Rough figures, taken from calculations and perturbed at random.

Approximate DFT-HSE06 Eb (isolated defects minus complex) for V_O^{•} + V_O^{••} -> (V_O-V_O)^{•••} for an oxygen divacancy (V_O–V_O) in C-type scandium oxide: -0.47 eV.
What does approximate DFT-HSE06 give for the metastable (2-/1-) defect level below the bottom of the conduction band of the Si-Hf pair (Si_La–Hf_La) in hexagonal lanthanum oxide (remark: Hf_La–Si_La(-2) has rearranged away from the named sites; the host may rearrange around Hf_La–Si_La(-2))? about 0.24 eV.
The table lists the approximate DFT-r2SCAN segregation energy per point defect for a Σ27(552) grain boundary in Mo with a vacancy at the loose site as -0.10 eV.
Approximate DFT-HSE06 puts the Eb (isolated defects minus complex) for neutral pair from neutral constituents for Ca on Al's site next to a vacancy of Al in alpha-Al2O3 (R-3c) (remark: Ca_Al–v_Al(0) can rearrange into a lower defect; Ca_Al–v_Al can rearrange into a lower defect; v_Al can rearrange into a lower defect) at about 1.73 eV.
What does approximate DFT-HSE06 give for the ΔE (interface interstitial minus main interface site) of F_i at the Si0.5Ge0.5/Si(111) heterointerface (1.95×10¹⁴/cm²) (remark: the alloy is an ordered stand-in)? about -0.06 eV.
System: the junction between germanium and Ge0.75Si0.25, (001) orientation, at the in-plane lattice constant of Si0.5Ge0.5; functional: approximate HSE06 with spin–orbit coupling; conduction band discontinuity ΔEc (positive if higher in Si0.25Ge0.75): about -0.01 eV.
Question: For Ga on Si's site next to vanadium (V, which isn't a vacancy) on Si's site in 4H-SiC (P63mc), what is the Eb (isolated defects minus complex) for neutral pair from neutral constituents in approximate DFT-HSE06? Answer: about 2.08 eV.
Within the approximate DFT-HSE06 approximation, the (0/1+) defect level above the top of the valence band for the H-vacancy pair (H_i–V_Ge) in zinc-blende Si0.5Ge0.5 (ordered mixed crystal) (remark: v_Ge–H_i(+1) can rearrange into a lower defect; v_Ge–H_i(0) can rearrange into a lower defect; at or just beyond a band edge in HSE06) takes the value about -0.6 eV.
Density functional theory with approximate HSE06 with spin–orbit coupling puts the conduction band discontinuity ΔEc (positive if higher in AlP0.0625Sb0.9375) for the junction between Ga0.125Al0.875Sb and AlSb0.9375P0.0625, (110) orientation, at the in-plane lattice constant of Al0.875Ga0.125Sb at about 0.0 eV.
In this work, the Eb (isolated defects minus complex) for neutral pair from neutral constituents for the N-N pair (N_i–N_i) in wurtzite gallium nitride at the approximate DFT-HSE06 level is 1.39 eV.
We consider Mg migration by the interstitial mechanism in AlN (P63mc, wurtzite, charge +2), for which the approximate DFT-HSE06 migration barrier in the (0 0 1) plane is about 1.57 eV.
Here the valence band discontinuity ΔEv (positive if higher in GaS) for the 2D heterostructure gallium germanium telluride/gallium(II) sulfide (remark: this method failed a lab check: barrier for holes) is given by approximate r2SCAN+rVV10 with HSE06 band edges as about -1.55 eV.
For a system consisting of Sn_Ge or Sn_Si at the Ge/Si(001) interface (0.84×10¹⁴/cm²), the approximate DFT-r2SCAN dopant segregation energy (interface minus Si bulk) is about 0.03 eV.
The approximate PBE0 functional places the (0/1+) defect level above the top of the valence band for the Ga-F pair (Ga_Hf–F_O) in ordered Hf0.5Zr0.5O2 (Pc, ordered mixed crystal) at about 1.17 eV.
The short answer is that the approximate DFT-HSE06 maximum E_saddle among steps that move the dopant for Zn-vacancy-assisted migration of Zn-site In in ZnTe (zinc telluride) (F-43m, zinc-blende, 1- charge state) is 1.1 eV.
The approximate DFT-HSE06 functional places the Eb (isolated defects minus complex) for Fermi level at the valence band maximum for the Si-O pair (Si_Al–O_N) in wurtzite aluminum nitride at about -1.45 eV.
